At the ML-r2SCAN+rVV10 level, PdRu11O48 (C2) shows a formation energy per atom of -0.63 eV per atom.